Machine-learning estimates for real and hypothetical materials (not calculations).

We ran ML-RPBE on the triclinic TcW5As12(0 0 1) surface (P1, #1) and found that its adsorption energy of OH by RPBE is 0.32 eV. When rhombohedral RuLi4H6 (R-3c, #167) is calculated with ML-r2SCAN, the static dielectric constant is 12.2. When the cubic PbSr7O8(2 1 0) surface (Fm-3m, #225) is calculated with ML-r2SCAN, the surface energy is 0.88 J/m². When monoclinic VKF4 (P2/c, #13) (at 300 K) is calculated with ML-r²SCAN+U, the isotopically pure lattice thermal conductivity is 1.77 W/(m K). We ran ML-r²SCAN+rVV10 with HSE06 band edges on CoCr2O4 (100) [Fd-3m] covered by NaCl (100) [Fm-3m] and found that its valence offset (film less substrate) is -1.98 eV. When the interface of β-AlGaO3 with β-Y0.75In0.5Lu0.75O3 on a (001) β-Al0.25In0.25Ga1.5O3 substrate is calculated with an ML model of a dielectric-dependent hybrid + spin-orbit coupling (remark: this method failed a lab check), the hole barrier from the first layer into the second is -0.52 eV. We ran ML-r²SCAN+rVV10 on Fr3Sr2F5I2 (I4/mmm) and found that its mean electron effective mass is 0.36 electron masses. When monoclinic RhIr5V4Al5Hf (P2/m, #10) is calculated with ML-r2SCAN, the plasma frequency is 2.62 eV. When orthorhombic In2BaO4 (Pna21, #33) is calculated with ML-r²SCANh, the electronic permittivity is 3.76. We ran ML-HSE06 on K3Ga9Sb4Te12 (C2/m) and found that its formation energy is -0.54 eV per atom. We ran ML-r²SCAN with HSE06 band edges on Li on Zn's site in Ag2ZnGeSe4 (I-4) (remark: further charges may be stable) and found that its transition level above valence band (0/-1) is 0.04 eV. When PtSn (10-10) [P63/mmc] on a Fe2O3 (10-11) [R-3c] substrate is calculated with ML-r²SCAN+rVV10 with HSE06 band edges (remark: this method failed a lab check), the electron barrier is 1.13 eV. We ran ML-HSE06 on a-S68Sb21Si11 (remark: a learned potential made the glass) and found that its estimated gap without tail states is 2.57 eV. We ran ML-r2SCAN on amorphous SiO2/HfO2 with an oxide layer of 50% Ti and 50% Zr (remark: a learned potential made the glass; this method failed a lab check; the HfO2 is largely crystalline) and found that its threshold shift is -0.059 V. We ran ML-HSE06 + spin-orbit coupling on the interface of In0.6875Ga0.3125P with GaP on a (110) Al0.625Ga0.375P substrate (remark: this method failed a lab check) and found that its electron barrier from the first layer into the second is 0.49 eV. We ran ML-r2SCAN on the tetragonal TcScSi(0 0 1) surface (P4/nmm, #129) and found that its work function is 2.95 eV. We ran ML-r2SCAN on the (100) surface of W3CB3 (Cmcm) and found that its work function is 4.60 eV. When orthorhombic Ca4Te2S (Cmmm, #65) is calculated with ML-PBEsol, the resistivity at 300 K is 49 μΩ cm. When V (110) in contact with WB (110) is calculated with ML-r²SCAN+rVV10 (remark: this method failed a lab check), the work of separation is 5.13 J/m². We ran ML-RPBE on the hexagonal Ni5Ac(10-10) surface (P6/mmm, #191) and found that its adsorption energy of OOH by RPBE is 2.12 eV. When bilayer SbS2 is calculated with ML-r²SCAN+rVV10 (remark: this method failed a lab check), the work of separation is 0.318 J/m². We ran ML-r2SCAN on a-TiO2-Ta2O5-HfO2 (molar ratio 54.1:25.8:20.1) (remark: a learned potential made the glass) and found that its static dielectric constant is 22.4. We ran ML-r²SCAN+rVV10 with HSE06 band edges on PbO (100) [Pbcm] covered by SrO2 (001) [I4/mmm] and found that its valence offset (film less substrate) is -0.38 eV. We ran ML-r²SCAN+rVV10 with HSE06 band edges on BeTe (110) [F-43m] covered by Rb2O (111) [Fm-3m] and found that its valence offset (film less substrate) is 1.23 eV.